Surrogate-model predictions

[ML-predicted r2SCAN+rVV10] film of monoclinic MoO2 (100) on BaZnO2 (0001) (remark: this method failed a lab check: work of separation): ideal work of separation (W_sep) = 1.55 J/m2
[ML-predicted r2SCAN+rVV10] Cu3Au (111) on a CoSi (001) (FeSi structure) substrate (remark: this method has passed no lab check, and failed one on pairs that react): separation work = 2.9 J/m2
[ML-predicted r2SCAN+rVV10] Fm-3m ScS(100) on Fm-3m Al(100): ideal work of separation (W_sep) = 1.15 J/m2
[ML-predicted r2SCAN+rVV10] film of Mo2N (001) on MgAg (100): ideal work of separation (W_sep) = 2.15 J/m2
[ML-predicted r2SCAN+rVV10] film of CoGe (110) on Ru (10-11): ideal work of separation (W_sep) = 4.46 J/m2
[ML-predicted r2SCAN+rVV10] film of CaCN2 (11-20) on Ag2GeS3 (100): ideal work of separation (W_sep) = 0.5 J/m2
[ML-predicted r2SCAN+rVV10] film of BaZnF4 (010) on CaZrO3 (010): ideal work of separation (W_sep) = 0.83 J/m2
[ML-predicted r2SCAN+rVV10] film of MoP (10-11) on BaPd (010): ideal work of separation (W_sep) = 1.64 J/m2
[ML-predicted r2SCAN+rVV10] Cu3Au (111) on a LiCl (001) (rock salt structure) substrate (remark: this method failed a lab check: a work of adhesion's change between two substrates): separation work = 0.38 J/m2
[ML-predicted r2SCAN+rVV10] film of Hf5Te4 (110) on MoO3 (100) (remark: this method failed a lab check: work of separation): ideal work of separation (W_sep) = 1.4 J/m2
[ML-predicted r2SCAN+rVV10] film of VTc (110) on Y5Si3 (0001): ideal work of separation (W_sep) = 3.34 J/m2
[ML-predicted r2SCAN+rVV10] P2/c ScTaO4(110) on Fd-3m Ca2Ta2O7(110): ideal work of separation (W_sep) = 1.07 J/m2
[ML-predicted r2SCAN+rVV10] Pm-3m FeNi3(111) on R-3m Bi4Se3(0001): ideal work of separation (W_sep) = 1.65 J/m2
[ML-predicted r2SCAN+rVV10] film of ThTe (110) on BiFeO3 (11-20) (remark: this method failed a lab check: work of separation): ideal work of separation (W_sep) = 3.55 J/m2
[ML-predicted r2SCAN+rVV10] film of SrPd2 (111) on YScO3 (110) (remark: this method failed a lab check: work of separation): ideal work of separation (W_sep) = 1.72 J/m2
[ML-predicted r2SCAN+rVV10] film of RuAl2 (111) on ZrGeO4 (103): ideal work of separation (W_sep) = 3.26 J/m2